Machine-learning estimates, not calculations

With ML-r²SCAN+rVV10, we obtain for Pm-3m RuAl(110)/Fm-3m NaCl(100) (remark: this method failed a lab check: work of separation) a work of separation of 0.43 J/m². With ML-r²SCAN+rVV10, we obtain for P63/mcm Ti5Si3(10-10) on Fm-3m GeTe(110) (remark: this method failed a lab check: work of separation) a work of separation of 2.7 J/m². Calculations on a Mo(110)/LaInO₃(010) stack with ML-r²SCAN+rVV10 (remark: this method failed a lab check: a work of adhesion's change between two substrates) yield a work of separation of 2.87 J/m². Calculations on C2/m NbTe2(20-1) on Fm-3m HfN(100) with ML-r²SCAN+rVV10 yield a work of separation of 1.55 J/m². With ML-r²SCAN+rVV10, we obtain for I4/m Ta₄N₅(001)/Fm-3m NbN(100) a work of separation of 2.83 J/m². With ML-r²SCAN+rVV10, we obtain for Pm-3m ThTe(100)/P4/nmm AgLaOS(102) (remark: this method failed a lab check: work of separation) a work of separation of 2.56 J/m². With ML-r²SCAN+rVV10, we obtain for I4/mmm NbGa₃(101)/Fd-3m LuIr₂(100) a work of separation of 3.66 J/m². Calculations on an Os(0001)/La-terminated La₂SiO₅(010) stack with ML-r²SCAN+rVV10 (remark: this method failed a lab check: a work of adhesion's change between two substrates) yield a work of separation of 1.1 J/m².